Surrogate-model predictions

1. Cu2O (space group Pn-3m), La migration by the interstitial mechanism, cuprite, charge +3: estimated r2SCAN migration enthalpy 0.96 eV
2. rutile TiO2, +1 state of F(i): surrogate r2SCAN migration barrier 1.51 eV
3. BeO (space group P63mc), Fe in interstitial configuration [+2], wurtzite: estimated r2SCAN migration energy 1.43 eV
4. monoclinic ZrO2, +2 state of the interstitial Cr atom: estimated HSE06 migration barrier 2.69 eV
5. ZnTe (space group F-43m), Ru in interstitial configuration [0], zinc-blende: surrogate r2SCAN migration energy 0.88 eV
6. AlN (space group P63mc), Mn interstitial, q = 0, wurtzite: surrogate r2SCAN hopping barrier for long-range diffusion 1.2 eV
7. SiC (space group F-43m), Cu_C-V_C pair with charge +1, 3C: ML-r2SCAN migration barrier 4.55 eV
8. bulk 2H-WSe2, +2 state of Zr on interstitial sites: ML-HSE06 energy barrier for diffusion (excluding formation) 1.71 eV